Surrogate-model predictions

Pm-3m AuZn(111)/P63/mmc BN(0001)
functional: estimated r2SCAN+rVV10
remark: this method failed a lab check: work of separation
separation work: 0.5 J/m2